Read every value below as a machine-learned estimate of what the stated method would give, not as a calculation or measurement. Some random noise has been added.

For a Ca(Ga)-W(i) pair in CuAu-I ordered In0.5Ga0.5As (ordered alloy), surrogate DFT-HSE06 gives the binding energy of the complex (neutral pair from neutral constituents, energy cost of separating the pair) as 1.5 eV.
Applied to interstitial C next to interstitial N in Cu2O (Pn-3m), surrogate DFT-HSE06 gives the binding energy (positive if they attract) (between neutral defects) as 2.59 eV.
With the surrogate DFT-HSE06 functional, the binding energy Eb (neutral defects, positive if bound) for the Co–Na complex (Co_i–Na_Ti) in tetragonal strontium titanate (No. 140) works out to 4.4 eV.
Evaluating the binding energy (positive if they attract) (between neutral defects) for a complex of P replacing Zr and interstitial Cu (P_{Zr}–Cu_{i}) in tetragonal ZrSiO4 (zirconium silicate) (No. 141) with surrogate DFT-HSE06 gives 3.26 eV.
At the surrogate DFT-HSE06 level, the complex binding energy (neutral pair from neutral constituents, positive means attraction) for the Cl–Nb complex (Cl_{O}–Nb_{i}) in alpha-aluminum(III) oxide (R-3c, #167) is -0.88 eV.
If surrogate DFT-HSE06 is used for a nearest-neighbor Sb_Sc–As_O pair in cubic Sc2O3, the resulting E_bind (energy released on pairing) for neutral defects is about 3.72 eV.
Estimated complex binding energy (isolated defects minus complex) for neutral defects for the (C_N–N_i) defect complex in BN (boron nitride) (F-43m, no. 216) (surrogate DFT-HSE06): 2.2 eV.
For the E_bind (neutral pair from neutral constituents, energy cost of separating the pair) of Mo on Si's site next to Se on C's site in 4H-SiC (P63mc), surrogate DFT-HSE06 yields 2.8 eV.
With the surrogate DFT-HSE06 functional, the association energy for neutral pair from neutral constituents (positive if bound) for B on Si's site next to Sr on Si's site in 3C-SiC (F-43m) works out to 0.8 eV.
If you need the binding energy (positive if they attract) (between neutral defects) for substitutional nitrogen on the fluorine site paired with substitutional sulfur on the fluorine site (NF–SF) in cubic calcium difluoride, surrogate DFT-HSE06 gives 3.9 eV.
